Properties predicted by machine learning for possibly hypothetical materials (not first-principles results)

## amorphous TiGeO4 on 4H-SiC
ML-r2SCAN with hybrid band edges results
remark: a learned potential made the glass; this method failed a lab check
electron injection barrier: 0.33 eV

## amorphous Y₀.₆Dy₀.₄O₁.₅/1L-WS₂ gate stack
ML-r2SCAN with hybrid band edges results
remark: a learned potential made the glass; this method failed a lab check; 4f levels left out
electron injection barrier: 3.06 eV

## amorphous holmium oxide/InAlAs₂ gate stack
ML-r2SCAN with hybrid band edges results
remark: a learned potential made the glass; this method failed a lab check; 4f levels left out
electron injection barrier: 1.52 eV

## amorphous Al0.7Zr0.3O1.65 on Si
ML-r2SCAN with hybrid band edges results
remark: a learned potential made the glass; this method failed a lab check
electron injection barrier: 1.51 eV

## amorphous Si₀.₈B₀.₂O₁.₃₈N₀.₃₅/AlGaAs₂ gate stack
ML-r2SCAN with hybrid band edges results
remark: a learned potential made the glass; this method failed a lab check
electron injection barrier: 2.82 eV

## amorphous Hf0.8Al0.2O1.38P0.35 on 4H-SiC
ML-r2SCAN with hybrid band edges results
remark: a learned potential made the glass; this method failed a lab check
electron injection barrier: 0.49 eV

## amorphous Lu₀.₆Zr₀.₄O₁.₇/gallium nitride gate stack
ML-r2SCAN with hybrid band edges results
remark: a learned potential made the glass; this method failed a lab check
electron injection barrier: 1.53 eV

## amorphous YSmO₃/silicon gate stack
ML-r2SCAN with hybrid band edges results
remark: a learned potential made the glass; this method failed a lab check; 4f levels left out
electron injection barrier: 1.58 eV

## amorphous Ga₀.₆Hf₀.₄O₁.₇/1L-WSe₂ gate stack
ML-r2SCAN with hybrid band edges results
remark: a learned potential made the glass; this method failed a lab check
electron injection barrier: 0.36 eV

## amorphous Si₀.₆Zn₀.₄S₁.₆/1L-WS₂ gate stack
ML-r2SCAN with hybrid band edges results
remark: a learned potential made the glass; this method failed a lab check
electron injection barrier: 1.46 eV

## amorphous Sc₀.₉Ti₀.₁O₁.₅₅/gallium nitride gate stack
ML-r2SCAN with hybrid band edges results
remark: a learned potential made the glass; this method failed a lab check
electron injection barrier: 1.53 eV

## amorphous Ge₂Ta₂O₉/gallium nitride gate stack
ML-r2SCAN with hybrid band edges results
remark: a learned potential made the glass; this method failed a lab check
electron injection barrier: 1.50 eV